These calculated values have been blurred a little, so none is exact

GaP, interstitial Zr atom with charge +1, zinc-blende, unpaired electrons: 3 | approximate r2SCAN (remark: If the spin changes on the way, to 1 unpaired electrons, the barrier in r2SCAN could be as low as 1.49 eV; If the spin changes on the way, to 1 unpaired electrons, the barrier in HSE06 could be as low as 1.59 eV) | migration barrier (in all three dimensions): 2.57 eV
cuprite Cu2O, mobile interstitial In in the +1 charge state | approximate r2SCAN | rate-limiting migration barrier (in all three dimensions): 0.24 eV
AlN, In interstitial in the +3 charge state, wurtzite | approximate HSE06 (remark: r2SCAN's barrier changed by +0.38 eV from the smaller supercell to the larger, so it may not be converged in the cell's size; In r2SCAN a form with the displaced host atom further from the guest, or the host further rearranged, lies up to 0.3 eV below the lowest compact form) | diffusion barrier (within the (0 0 1) plane): 2.3 eV
HfO2 (space group P21/c), C_O–V_O pair carrying total charge 0, monoclinic | approximate r2SCAN | migration enthalpy (along [0 1 0]): 2.54 eV
ZnSe, Si atom at an interstitial site in charge state 0, zinc-blende | approximate r2SCAN | hopping barrier for long-range diffusion (in all three dimensions): 0.9 eV
GaAs (space group F-43m), aluminum migration by the interstitial mechanism, zinc-blende, charge +1 | approximate r2SCAN | migration barrier (in all three dimensions): 0.91 eV
InP (space group F-43m), Zr migration by the interstitial mechanism, zinc-blende, charge +4 | approximate r2SCAN | kinetic barrier to long-range diffusion (in all three dimensions): 2.26 eV
HfSiO4 (space group I41/amd), Cl interstitial carrying total charge +1, zircon-type | approximate HSE06 (remark: The lowest form's or the saddle's largest moves, in the smaller cell and then in HSE06, add up to over 0.8 Å, so HSE06's value is less sure) | energy barrier for diffusion (excluding formation) (along [0 0 1]): 0.09 eV
4H-SiC, Pd in interstitial configuration carrying total charge 0 | approximate HSE06 | rate-limiting migration barrier (within the (0 0 1) plane): 1.3 eV